Estimated by a model fitted to DFT

{"formula": "gallium(III) nitride (GaN)", "case": "complex formed by interstitial gallium and interstitial gallium (Ga_i–Ga_i)", "xc": "ML-estimated hybrid DFT (HSE06)", "remark": "shallow levels aren't counted", "(1+/0) CTL above the VBM [eV]": 2.83}
{"formula": "HZO (HfZrO4)", "sg": "Pc, #7", "case": "complex formed by indium on the hafnium site and phosphorus on the oxygen site (InHf–PO), atomically ordered alloy", "xc": "estimated hybrid DFT (HSE06)", "remark": "shallow levels aren't counted", "(2+/0) CTL above the VBM [eV]": 2.75}
{"formula": "zirconium dioxide (ZrO2)", "sg": "P21/c, #14", "case": "interstitial zinc (Zn_i) diffusion, monoclinic, +2 charge state", "xc": "ML-estimated DFT (r2SCAN)", "migration barrier [eV]": 2.16}
{"formula": "SiC", "sg": "P63mc", "case": "Sn migration by the vacancy mechanism, 4H, on C's site, paired with a vacancy of C, charge -2", "xc": "surrogate DFT (r2SCAN)", "migration barrier [eV]": 4.63}
{"formula": "rutile stannic oxide", "case": "complex formed by antimony on the tin site and a chromium interstitial (Sb_Sn–Cr_i)", "xc": "estimated hybrid DFT (HSE06)", "complex binding energy (positive = bound) for Sb_Sn^1+ + Cr_i^0 → (Sb_Sn–Cr_i)^1+ [eV]": 0.15}
{"formula": "hafnia (HfO2)", "sg": "Pca21, #29", "case": "complex formed by beryllium on the hafnium site and iodine on the oxygen site (BeHf–IO)", "xc": "ML-predicted hybrid DFT (HSE06)", "remark": "shallow levels aren't counted", "(1−/3−) CTL above the VBM [eV]": 5.59}
{"formula": "Al2O3", "sg": "R-3c", "case": "Mn migration by the interstitial mechanism, corundum, charge +2", "xc": "estimated DFT (r2SCAN)", "migration barrier [eV]": 3.42}
{"formula": "wurtzite AlN", "sg": "P63mc", "case": "Te on N's site next to a vacancy of Al", "xc": "ML-hybrid DFT (HSE06)", "remark": "shallow levels aren't counted", "(3+/2+) CTL below the CBM [eV]": 4.64}